A fitted model's guesses for materials that may not exist (not calculations).

Ge3Te2S6 (space group Cccm), (130) surface / ML-RPBE / DFT-RPBE adsorption energy E_ads of N: 1.53 eV
monoclinic Sr6O14(001) surface (space group P2_1/m) / ML-RPBE / DFT-RPBE adsorption energy E_ads of H: -0.79 eV
tetragonal ditantalum boride(100) surface (space group I4/m) / ML-RPBE / DFT-RPBE adsorption energy E_ads of H: -0.97 eV
trigonal Nb6NaSe8(2-1-12) surface (space group P-3) / ML-RPBE / DFT-RPBE NH3 adsorption energy: -0.99 eV
monoclinic Al13In3S21(001) surface (space group Cm) / ML-DFT-r2SCAN / H2O adsorption energy (r2SCAN): -0.94 eV
monoclinic Tc3Co3Lu2Ba3Ge4(100) surface (space group Cc) / an ML model of the study of adsorption in HSE06+D4 (starting from r2SCAN+rVV10's structures) / CO adsorption energy (HSE06+D4): -1.98 eV
TlTiVO5 (space group P212121), (001) surface / ML-DFT-r2SCAN / H2O adsorption energy (r2SCAN): -0.73 eV
Rb2HgGeTeS3 (space group Cm), (010) surface / an ML model of the study of adsorption in HSE06+D4 (starting from r2SCAN+rVV10's structures) / CO adsorption energy (HSE06+D4): -0.29 eV
Ca5Co2OsN6 (space group P42/mnm), (201) surface / ML-RPBE / DFT-RPBE OH adsorption energy: -1.17 eV
trigonal TaHf2C3(0001) surface (space group P-3m1) / ML-RPBE / DFT-RPBE adsorption energy E_ads of H: -0.99 eV
orthorhombic CrTi8Sb2(103) surface (space group Immm) / ML-DFT-r2SCAN / r²SCAN ΔE_ads(O): -3.65 eV
Zr4MnNi (space group I422), (112) surface / ML-RPBE / DFT-RPBE adsorption energy E_ads of H: -0.90 eV
tetragonal BiRuZn(001) surface (space group P4/nmm) / ML-DFT-r2SCAN / CH3 adsorption energy (r2SCAN): 1.18 eV
orthorhombic NiLa3Ge2(210) surface (space group Pnma) / an ML model of the study of adsorption in HSE06 (starting from r2SCAN's structures) / HSE06 ΔE_ads(O): -2.78 eV
orthorhombic Fe8Na14AsO32(130) surface (space group Cmcm) / ML-RPBE / DFT-RPBE adsorption energy E_ads of S: -0.21 eV
monoclinic copper germanium telluride(100) surface (space group C2/m) / an ML model of the study of adsorption in HSE06 (starting from r2SCAN's structures) / CO adsorption energy (HSE06): -0.38 eV